# Estimates from a network trained on simulations for known or invented materials

With ML-r2SCAN with HSE06 band edges, we obtain for substitutional Sb on the Ge site in monoclinic CdCu2GeTe2S2 (C2) (remark: further charges may be stable) a transition level below conduction band (0/-1) of 0.1 eV.

With ML-r2SCAN, we obtain for tetragonal AuPtBa4 (P4/mmm) a resistivity times mean free path of 29 ×10⁻¹⁶ Ω m².

Calculations on rhombohedral Pd14Bi3Sn4In9La9 (R-3m) with ML-r2SCAN yield a states at Fermi level with spin-orbit coupling of 0.46 per eV per atom.

With ML-r2SCAN+rVV10 and r2SCAN, we obtain for triclinic AlCuPTe4 (P1) an electron polaron binding of 7 meV.

With ML-r2SCAN+rVV10, we obtain for orthorhombic MoBaSe4 (Pnma) a volume of 29 Å³ per atom.

Calculations on monoclinic AgBO2 (P21) with ML-r2SCAN yield a density of 5.0 g/cm³.

With ML-r2SCAN, we obtain for monoclinic Ru8Ir36Ni3Cu (C2/m) a lowest plasma frequency of 4.2 eV.

With ML-r2SCAN, we obtain for rhombohedral Al4Pt3Pd (R3) an interband ε2 (1.5 eV) of 28.

Calculations on tetragonal Cu2Mn3Sr3Ba2O14 (P4/nmm) with ML-r2SCAN+U yield a hydrostatic bulk modulus of 140 GPa.

With ML-r2SCAN + SOC, we obtain for orthorhombic Hf2BiCsS6 (Pnma) a conduction spin splitting of 0 meV.

Calculations on SrAuPdCu (R3m) with ML-r2SCAN yield an elastic constant (C44) of 20 GPa.

With ML-r2SCAN and HSE06, we obtain for hexagonal GaMnLa3Te7 (P63) a largest clamped film e31f of 1.1 C/m².